# Neural-network predictions for possibly hypothetical materials (not simulated directly)

Task: estimate the ML-r2SCAN+rVV10 result for a Bi(0001)/LiTaO₃(101̄0) stack (remark: this method failed a lab check).
Answer: ideal work of separation (W_sep) 0.30 J m-2

Q: What does ML-r2SCAN+rVV10 give for orthorhombic TbYSc₁₂Co₂I₂₄ (space group Cmc2₁, orthorhombic)?
A: The ΔH_f is -1.35 eV/atom.

Task: estimate the ML-r2SCAN result for NbPtGa2 (space group P4/mmm).
Answer: plasma energy ħω_p 5.19 eV

Q: What does ML-r2SCAN+rVV10 give for the BiOBr monolayer/RuAl(110) interface?
A: The W_ad (unrelaxed) is 0.51 J m-2.

Q: What does ML-r2SCAN with HSE06's shift give for amorphous B42Si35Y23 oxide (remark: a learned potential made the glass; this method failed a lab check)?
A: The predicted optical band gap (Tauc) is 6.73 eV.

Q: What does ML-r2SCAN+rVV10 give for orthorhombic CaSc₂Se₄ (space group Cmcm, orthorhombic) (300 K)?
A: The isotopically pure lattice thermal conductivity is 2.65 W m-1 K-1.

Task: estimate the ML-r2SCAN result for tetragonal Pu₃Ga₄ (space group I4/mmm, tetragonal).
Answer: plasma energy ħω_p 2.09 eV

Task: estimate the ML-r2SCAN with HSE06 band edges result for the point defect Zr_La in tetragonal La₂Pd₂O₅ (space group P4₂/m, tetragonal) (remark: further charges may be stable).
Answer: transition level ε(0/-1) measured from the VBM 2.42 eV

Q: What does ML-r2SCAN give for the (101̄0) hexagonal Y₃Mg₃AuAl₂ surface (space group P6̄2m, hexagonal)?
A: The work function Φ is 3.14 eV.

Q: What does ML-r2SCAN give for rhombohedral LiSn₄Se₈ (space group R3m, rhombohedral)?
A: The bulk modulus K is 32.7 GPa.

Q: What does ML-r2SCAN give for the (100) surface of K4CdAsP (space group P21/m)?
A: The ionization potential is 2.23 eV.

Q: What does ML-r2SCAN+U give for CaPd3O4 (space group Fmmm)?
A: The ΔH_f is -1.29 eV/atom.

Task: estimate the ML-r2SCAN result for tetragonal NbNiAuAl (space group P4mm, tetragonal).
Answer: plasma energy ħω_p 5.59 eV

Task: estimate the ML-r2SCAN+rVV10 result for TiN(100) grown on cubic LaAlO₃(110), lattice match 2 (remark: this method failed a lab check).
Answer: separation work 1.16 J m-2

Task: estimate the ML-r2SCAN result for the (010) surface of LaInScBiO6 (space group Pc).
Answer: specific surface energy 1.02 J m-2

Q: What does ML-r2SCAN+rVV10 with HSE06 band edges give for AgAlO₂(112̄0) covered by hexagonal MoTe₂(0001)?
A: The ΔE_v (film relative to the substrate) is 0.71 eV.